# Values estimated by a neural network for real and hypothetical materials (not simulated directly)

* Ti$_{5}$SrRa$_{4}$O$_{15}$ (space group R$\bar{3}$m): ML-r2SCAN meta-GGA conduction-band effective mass 1.18 m_e
* Rb2RhF5 (space group C2/c): ML-r2SCAN meta-GGA conduction-band effective mass 4.8 m_e
* HgTlRb$_{2}$F$_{6}$ (space group R$\bar{3}$): ML-r2SCAN+U conduction-band effective mass 0.74 m_e
* GdBrF2 (space group P21/m): ML-r2SCAN meta-GGA conduction-band effective mass 39 m_e